Estimates for ideal, clean interfaces

surrogate r2SCAN+rVV10 predicts that the In(101)/BaGeF6(01-12) interface (remark: this method failed a lab check: work of separation) has a work of separation of 0.36 J/m^2.
surrogate r2SCAN+rVV10 predicts that the α-W(111)/CaI2(0001) interface (remark: this method failed a lab check: work of separation) has a work of separation of 0.5 J/m^2.
surrogate r2SCAN+rVV10 gives Zn(0001) on MgWO4(010) (remark: this method failed a lab check: a work of adhesion's change between two substrates) a work of separation of 0.36 J/m^2.
surrogate r2SCAN+rVV10 gives the BaPd(111)/InGaO3(10-10) interface (remark: this method failed a lab check: work of separation) a work of separation of 1.63 J/m^2.
surrogate r2SCAN+rVV10 predicts that the NdCd(110)/ZrB2(10-11) interface has a work of separation of 2.51 J/m^2.
surrogate r2SCAN+rVV10 predicts that the Au(100)/Y2BiO2(101) interface has a work of separation of 1.36 J/m^2.
surrogate r2SCAN+rVV10 predicts that the PtIn2(111)/ZnTe(111)B interface (remark: this method failed a lab check: work of separation) has a work of separation of 0.98 J/m^2.
surrogate r2SCAN+rVV10 gives the V2GaC(0001)/TaGe2(0001) interface a work of separation of 5.41 J/m^2.
surrogate r2SCAN+rVV10 predicts that the hexagonal Co(0001)/Hf(10-11) interface has a work of separation of 4.48 J/m^2.
surrogate r2SCAN+rVV10 gives the TmTl(111)/InSb(111)A interface (remark: this method failed a lab check: work of separation) a work of separation of 1.8 J/m^2.
surrogate r2SCAN+rVV10 gives the Ir2P(111)/GeS(100) interface (remark: this method failed a lab check: work of separation) a work of separation of 1.61 J/m^2.
surrogate r2SCAN+rVV10 gives the HfC(100)/Th(111) interface a work of separation of 2.47 J/m^2.